Machine-learning estimates for materials that may not exist (not first-principles results).

When Ag12Ir11SbS24 [P-3m1, No. 164] is calculated with ML-DD-r2SCANH with spin-orbit coupling, the predicted bandgap energy is 1.08 eV.

When PbCdO2 [C2/c] is calculated with ML-HSE06, the predicted bandgap energy is 2.23 eV.

When YMnO2(BO3) [Pnna, No. 52] is calculated with ML-HSE06, the predicted bandgap energy is 3.12 eV.

We ran ML-HSE06 on BaU2Tl2SnS8 [Pm, No. 6] and found that its predicted bandgap energy is 1.68 eV.

We ran ML-HSE06 on Pd3YCl2F6 [C2/m, No. 12] and found that its predicted bandgap energy is 0.75 eV.

We ran ML-HSE06 on Sr5Ti5O13 [P-1, No. 2] and found that its predicted bandgap energy is 0.67 eV.

When Rb4NaNp2UO12 [P2/c] is calculated with ML-HSE06, the predicted bandgap energy is 2.96 eV.

When BiHfF7 [P21, No. 4] is calculated with ML-DD-RSH-CAM with spin-orbit coupling, the predicted bandgap energy is 8.81 eV.

When Ba3Cu4Si4 [C2/m] is calculated with ML-HSE06, the predicted bandgap energy is 0.00 eV.

When GdAsO4 [P21/c, No. 14] is calculated with ML-DD-r2SCANH with spin-orbit coupling, the predicted bandgap energy is 7.60 eV.

We ran ML-G0W0 with spin-orbit coupling on Yb2Te4SO14 [P-1, No. 2] and found that its predicted bandgap energy is 4.35 eV.

We ran ML-HSE06 on Lu2Cu2O7 [I4/mmm, No. 139] and found that its predicted bandgap energy is 0.06 eV.

When Fr2CsAc3F12 [C2/c, No. 15] is calculated with ML-HSE06, the predicted bandgap energy is 7.85 eV.

We ran ML-QSGW on Lu3TlI5Cl7 [I4/m] and found that its predicted bandgap energy is 3.79 eV.

When Zn2V2O7 [Fd-3m] is calculated with ML-HSE06, the predicted bandgap energy is 2.33 eV.

When EuSmGa2O6 [P21/m, No. 11] is calculated with ML-HSE06 (remark: 4f levels left out), the predicted bandgap energy is 3.41 eV.